Compound, Symmetry, Case, Theory, Remark, Result
melilite-type Sr2MgGe2O7, -, -, ML-r2SCAN, -, "directionally averaged lattice thermal conductivity κ_l at room temperature for a monoisotopic composition (Peierls–Boltzmann equation, r2SCAN) 1.66 W/(m K)"
amorphous Ge29Sb22Te35Se14, -, -, ML-r2SCAN+rVV10, a learned potential made the glass, formation energy per atom (E_form) 0.01 eV atom⁻¹
Rh2PtCu (10-17), "R3m, #160", -, ML-LDA, -, work function Φ 5.46 eV
a-As29Se21Te50, -, -, ML-r2SCAN+rVV10, a learned potential made the glass, Young's modulus of elasticity 17.6 GPa
In6Ni4P18Ru3Rh, P212121, "Ru and Ni on each other's sites, charge: 0", ML-r2SCAN, -, E_f (close antisite pair) 0.63 eV
Sc, "I41/amd, #141", dilute limit of Pt doping, ML-r2SCAN, -, impurity solution energy relative to its pure element -2.45 eV
SrGa4(112)/Ni3P(110) interface, -, -, ML-r2SCAN+rVV10, this method failed a lab check, work of separation 2.04 J/m²
RuAl on Ge(111), -, -, ML-r2SCAN, -, interfacial energy 0.86 J/m²
chalcopyrite MgGeSb2, -, for T = 300 K, ML-r2SCAN, -, lattice thermal conductivity without isotope scattering 8.8 W/(m K)
Pt5Ge (110), "C2/m, #12", -, ML-r2SCAN, -, work function Φ 5.34 eV
Imm2 Cu2SnTe3(101) on Pmn21 Cu2HgSiS4(010), -, -, ML-r2SCAN+rVV10 with HSE06 band edges, this method failed a lab check, Φ_Bn 0.49 eV
CdIn4P4S, "R3m, #160", "vacant sulfur site, under the most favorable growth conditions for the defect", ML-r2SCAN+rVV10 with HSE06 band edges, further charges may be stable, formation energy ΔE_f with the Fermi level at the center of the bandgap 1.24 eV
RbNbB2O6, "Pmn21, #31", -, ML-r2SCAN, -, conduction-band effective mass 1.27 m₀
Ag2InGeSe4, "Pmn21, #31", -, ML-r2SCAN+rVV10, -, bulk modulus 48.4 GPa
double-layer WAg2Se4, -, -, ML-r2SCAN+rVV10, this method failed a lab check, work of separation 0.280 J/m²
film of TiCr2 on H-terminated diamond(111), -, -, ML-r2SCAN, -, interfacial energy 1.65 J/m²